{"formula": "trigonal Mg2VI6", "sg": "P-31m", "xc": "ML-r2SCAN+U+rVV10", "predicted band gap [eV]": 3.10}